Rough figures, taken from calculations and perturbed at random

With approximate HSE06, we obtain for a complex of a H interstitial defect and the Hf vacancy in monoclinic hafnia (remark: the host may rearrange around v_Hf–H_i(0); the host may rearrange around v_Hf(0)) a binding energy of the complex for neutral pair from neutral constituents (positive = bound) of 5.23 eV. With approximate HSE06, we obtain for a vacancy of O next to a vacancy of O in alpha-Al2O3 (space group R-3c) (remark: v_O–v_O(-4) may not be converged; the host may rearrange around v_O–v_O(-4)) an ε(2-/4-) − E_v of 8.25 eV.